Formula, Method, Areal energy density of the interface [J/m^2]
Ni3Si contact on Ga2AsSb(001), ML-DFT (r2SCAN), 1.11
CuS2 contact on CdS(10-10), ML-DFT (r2SCAN), 0.40
ErH2 contact on AlGaN2(000-1), ML-DFT (r2SCAN), 0.60
VCoSi contact on Si(110), ML-DFT (r2SCAN), 1.51